Ba2Co9O14 (space group No. 148) by ML-r²SCAN (remark: without LO-TO splitting) => top zone-centre optical mode 664 cm⁻¹
chalcopyrite CuBS2 by ML-HSEsol (remark: without LO-TO splitting) => top zone-centre optical mode 683 cm⁻¹
Ac2Cd3Al5 (space group No. 115) by ML-r²SCAN (remark: without LO-TO splitting) => top zone-centre optical mode 314 cm⁻¹
AgZnBSe3 (space group No. 176) by ML-r²SCAN+rVV10 (remark: without LO-TO splitting) => top zone-centre optical mode 754 cm⁻¹
Y6Be5Al6Ge4O31 (space group P-421m) by ML-r²SCANh (remark: without LO-TO splitting) => top zone-centre optical mode 1001 cm⁻¹
AlZnGaSnF10 (space group No. 2) by ML-r²SCAN (remark: without LO-TO splitting) => top zone-centre optical mode 640 cm⁻¹
RbPbAt3 (space group R3c) by ML-r²SCAN (remark: without LO-TO splitting) => top zone-centre optical mode 117 cm⁻¹
BaSnTeO6 (space group No. 150) by ML-r²SCAN (remark: without LO-TO splitting) => top zone-centre optical mode 712 cm⁻¹